Estimated by a model fitted to DFT

{"compound": "rhombohedral LaAlO3", "space_group": "R-3c", "system": "Mn replacing a La atom next to Sc at a La site", "method": "estimated HSE06", "remark": "shallow levels aren't counted", "transition level above valence band (+3/+2) [eV]": 0.11}
{"compound": "β-Si3N4", "system": "N vacancy paired with a missing N atom", "method": "surrogate HSE06", "remark": "shallow levels aren't counted", "-2/-3 level relative to the VBM [eV]": 5.35}
{"compound": "o-HfO2", "space_group": "Pca21", "system": "Co_i interstitial next to a Co atom at an interstitial site", "method": "ML-estimated HSE06", "remark": "shallow levels aren't counted", "thermodynamic +1/0 level above the valence band [eV]": 4.38}
{"compound": "wurtzite GaN", "system": "Be_i-N_i pair", "method": "ML-HSE06", "remark": "shallow levels aren't counted", "thermodynamic charge transition level (+2/+1) from the valence band [eV]": 0.95}
{"compound": "wurtzite AlN", "system": "complex of As in place of one N atom and substitutional Ga on the Al sublattice", "method": "ML-predicted HSE06", "remark": "shallow levels aren't counted", "transition level above valence band (+2/+1) [eV]": 0.72}
{"compound": "diamond cubic Si", "system": "substitutional Ag on the Si site in the first coordination shell of Se at a site normally held by Si", "method": "ML-HSE06", "remark": "shallow levels aren't counted", "position of the 0/-1 level above the VBM [eV]": 0.96}
{"compound": "fluorite CaF2", "system": "interstitial Cu atom directly beside Na on the Ca sublattice", "method": "ML-estimated HSE06", "remark": "shallow levels aren't counted", "transition level for 0/-2 relative to the VBM [eV]": 8.37}
{"compound": "ZrSiO4", "space_group": "I41/amd", "system": "Na on Zr's site next to a vacancy of O", "method": "ML-HSE06", "remark": "shallow levels aren't counted", "-1/-3 ionization level above the VBM [eV]": 4.5}